Compound	Space group	Theory	Estimated energy gap [eV]
KLiPbSe2	C2/m	ML-hybrid DFT (HSE06)	2.10
SO3	P2/c	ML-hybrid DFT (HSE06)	7.24
Cd(SO2)2(CrF6)2	Fdd2, no. 43	ML-hybrid DFT (HSE06)	5.11
Cr7Fe2Ru4O3	Pmc2_1, no. 26	ML-GW (G0W0@r²SCAN)	0.07